Compound  Functional  Remark  Formation energy per atom (E_form) [eV atom⁻¹]
amorphous Se11In6Te83  ML-r²SCAN+rVV10  a learned potential made the glass  0.0
a-(HfO2)0.974(Sc2O3)0.026  ML-r²SCAN+rVV10  a learned potential made the glass  -3.7
a-(Ta2O5)0.361(SiO2)0.544(TiO2)0.095  ML-r²SCAN+rVV10  a learned potential made the glass  -3.0
amorphous GeO<sub>2</sub>-Ta<sub>2</sub>O<sub>5</sub>-Al<sub>2</sub>O<sub>3</sub> (molar ratio 87.6:6.7:5.6)  ML-r²SCAN+rVV10  a learned potential made the glass  -2.0
amorphous Ti74Nb14Pb12 oxide  ML-r²SCAN+rVV10  a learned potential made the glass  -3.1
a-(Al2O3)0.667(HfO2)0.333  ML-r²SCAN+rVV10  a learned potential made the glass  -3.3
a-Nb26C74 (at.%, ρ = 1.638 g/cm³)  ML-r²SCAN+rVV10  a learned potential made the glass  0.3
a-Fe54Si27P19 (at.%)  ML-r2SCAN  a learned potential made the glass  -0.1
amorphous Si40Ge9Te51  ML-r²SCAN+rVV10  a learned potential made the glass  0.1
amorphous Ge36S14Ta20Se30  ML-r²SCAN+rVV10  a learned potential made the glass  -0.4
a-(CaO)0.701(Nb2O5)0.299  ML-r²SCAN+rVV10  a learned potential made the glass  -3.1
Ca73Ti16W7Ni4 amorphous alloy (at.%)  ML-r2SCAN  a learned potential made the glass  0.2